Estimated by a model fitted to DFT

| formula | theory | remark | work of separation [J/m²] |
|---|---|---|---|
| Ga(010) on LiCl(001) (rock salt structure) | estimated r2SCAN+rVV10 | this method failed a lab check: a work of adhesion's change between two substrates | 0.26 |
| SrCN2(01-12) on MoO3(100) | estimated r2SCAN+rVV10 | - | 0.53 |
| Fm-3m ZrB12(110) on Pna21 MgSiN2(010) | estimated r2SCAN+rVV10 | this method failed a lab check: work of separation | 3.08 |
| Ir(111) on Sr-terminated SrMoO3(001) (cubic perovskite structure) | estimated r2SCAN+rVV10 | this method has passed no lab check, and failed one on pairs that react | 1.73 |
| Nb5Se4(110) on TiSe(10-10) | estimated r2SCAN+rVV10 | - | 1.15 |
| YCo5(10-10) on Ni3Si(100) | estimated r2SCAN+rVV10 | - | 4.2 |
| P4/mmm CuAu(101) on Fm-3m TiC(100) | estimated r2SCAN+rVV10 | - | 2.01 |
| AcH2(110) on Ta2Se3(10-1) | estimated r2SCAN+rVV10 | - | 1.08 |
| Pm-3m TbMg(110) on Ama2 Sr2SnS4(100) | estimated r2SCAN+rVV10 | this method failed a lab check: work of separation | 1.43 |
| Ge(110) on AgGaS2(101) | estimated r2SCAN+rVV10 | - | 1.07 |
| In(101) on orthorhombic BaTiO3(100) | estimated r2SCAN+rVV10 | this method failed a lab check: work of separation | 0.7 |
| PtSn(10-10) on Nb2Se9(001) | estimated r2SCAN+rVV10 | this method failed a lab check: work of separation | 0.51 |